These calculated values have been blurred a little, so none is exact

approximate r2SCAN meta-GGA predicts that Ag migration by the interstitial mechanism in ZrO2 (space group P21/c) (monoclinic, charge +2, unpaired electrons: 1) has an E_mig for 3D diffusion of 2.47 eV.
approximate r2SCAN meta-GGA predicts that Ar_i migration in silicon carbide (space group P63mc, No. 186) (4H, neutral charge state) (remark: At the highest saddle the closed shell isn't the lowest electronic state) has a migration barrier within the (0 0 1) plane of 1.94 eV.
approximate r2SCAN meta-GGA gives interstitial vanadium diffusion in gallium antimonide (space group F-43m, No. 216) (zinc-blende, 1+ charge state, unpaired electrons: 4) (remark: In r2SCAN, at the lowest form, a mostly filled level lies 0.12 eV above the host's conduction edge, so with that method's gap the defect may not hold this charge there) an E_mig for 3D diffusion of 0.8 eV.
approximate r2SCAN meta-GGA gives Zr_i migration in boron nitride (space group F-43m, No. 216) (zinc-blende, 2+ charge state) an E_mig for 3D diffusion of 3.59 eV.
approximate r2SCAN meta-GGA gives In_i migration in calcium fluoride (space group Fm-3m, No. 225) (fluorite-type, 1+ charge state) (remark: r2SCAN's barrier changed by -0.34 eV from the smaller supercell to the larger, so it may not be converged in the cell's size) an E_mig for 3D diffusion of 1.37 eV.
approximate r2SCAN meta-GGA predicts that Pd migration by the interstitial mechanism in GeO2 (space group P42/mnm) (rutile, charge 0) has a migration energy barrier along the [0 0 1] direction of 0.39 eV.